{"compound": "Y2Zr3CuSi2Ag2", "space_group": "P3m1", "method": "ML-r2SCAN", "volume [Å³ per atom]": 20.6}
{"compound": "Cr8CuAsO5F23", "space_group": "R3", "method": "ML-r2SCAN", "isochoric specific heat at 298 K [J/(g K)]": 0.695}
{"compound": "Se2Pd3AgAl4", "space_group": "P-4m2", "method": "ML-r2SCAN", "reflectance (650 nm) [%]": 56.4}
{"compound": "Cd3MnO4", "space_group": "Amm2", "method": "ML-r²SCAN+U", "spin polarisation of current [%]": 7}
{"compound": "Ti2V11Co2Sb3", "space_group": "P21", "method": "ML-r2SCAN", "vibrational free energy (298 K) [meV/atom]": -3}
{"compound": "Sr4La2Cu3Ge6Rh3", "space_group": "P2_1/m", "method": "ML-r²SCAN+rVV10", "volume [Å³ per atom]": 22.2}
{"compound": "Au3O2(BO3)", "space_group": "P2_1/c", "method": "ML-PBEsol+U", "highest polar longitudinal frequency [cm-1]": 1229}
{"compound": "Be3VCuSnBiO10", "space_group": "P4_2nm", "method": "ML-r²SCAN+U", "magnon bandwidth [meV]": 5.6}
{"compound": "C16H18Cu3N2O18V4", "space_group": "P-1", "method": "ML-r²SCAN+rVV10", "Young's modulus [GPa]": 38.5}
{"compound": "Ba5Al2O10", "space_group": "Cc", "method": "ML-r2SCAN", "distance to the next conduction band [eV]": 0.06}
{"compound": "VCr7Br7O7F4", "space_group": "P-1", "method": "ML-r²SCAN+U shifted to the HSE06 gap", "efficiency of an ideal solar cell 0.5 μm thick by direct absorption [%]": 15.0}
{"compound": "Ti3Fe2Pt", "space_group": "P4/mmm", "method": "ML-r2SCAN", "highest plasma frequency [eV]": 4.86}
{"compound": "Ta4RhS8", "space_group": "C2/m", "method": "ML-r2SCAN", "isochoric specific heat at 298 K [J/(g K)]": 0.261}
{"compound": "Cr2PdMg9", "space_group": "P4/mmm", "method": "ML-r2SCAN", "sunlight absorbed by an opaque piece [%]": 29.1}
{"compound": "SrMnN", "space_group": "P4_2/mmc", "method": "ML-r2SCAN", "vibrational free energy (50 K) [meV/atom]": 47.2}
{"compound": "NiRh4Pt3", "space_group": "I4/mmm", "method": "ML-r2SCAN", "Debye temperature [K]": 378}
{"compound": "Sr3CoYO6", "space_group": "C2/c", "method": "ML-r²SCAN+U and HSE06", "total infrared intensity [km/mol]": 7004}
{"compound": "Zr6VP2", "space_group": "P-62m", "method": "ML-r2SCAN", "elastic constant (C44) [GPa]": 74.3}
{"compound": "Hf2Rh5AlB2", "space_group": "P4/mbm", "method": "ML-r2SCAN", "permittivity at 633 nm (ε1)": 6.5}
{"compound": "Ba3Cu2Ni2Sn4", "space_group": "P-3m1", "method": "ML-r²SCAN+rVV10", "wavelength (dip in reflectance) [nm]": 467}
{"compound": "CdGaON", "space_group": "Pca21", "system": "Cl on O's site", "method": "ML-HSE06", "remark": "further charges may be stable", "transition level below conduction band (+1/0) [eV]": 0.03}
{"compound": "Zn2SeO", "space_group": "P-4m2", "method": "ML-HSE06", "predicted least direct gap with spin-orbit coupling [eV]": 1.52}
{"compound": "Zn2Au3Rh", "space_group": "R-3m", "method": "ML-r2SCAN", "interband ε2 (2 eV)": 19.2}
{"compound": "PbGa4O7", "space_group": "Pmn2_1", "method": "ML-r2SCAN", "universal anisotropy index": 0.97}
{"compound": "Mg6RhO8", "space_group": "Cmmm", "method": "ML-r2SCAN", "interband ε2 (5 eV)": 1.44}
{"compound": "RbHo2ZnPd2", "space_group": "Immm", "method": "ML-r2SCAN", "interband ε2 (0.75 eV)": 34.0}
{"compound": "Ir3RhTe8", "space_group": "C2/m", "method": "ML-r²SCAN+rVV10", "reflectance (450 nm) [%]": 51.4}
{"compound": "Ca2Ir3PdSi4", "space_group": "P-4m2", "method": "ML-r2SCAN", "permittivity at 633 nm (ε2)": 12.4}
{"compound": "Bi2Se2Te", "space_group": "Immm", "method": "ML-r²SCAN+rVV10", "predicted least direct gap slope with log volume [eV]": 3.15}
{"compound": "LaMg2Bi3", "space_group": "Immm", "method": "ML-r²SCAN+rVV10", "states at Fermi level [per eV per atom]": 0.291}
{"compound": "HgZn2Te2S", "space_group": "Cmc2_1", "system": "at a temperature of 300 K", "method": "ML-r²SCAN+rVV10", "frequency below which heat is carried (50%) [cm-1]": 21.9}
{"compound": "Ca2PuB7H12F16", "space_group": "P-1", "method": "ML-r2SCAN", "distance to the next conduction band [eV]": 0.05}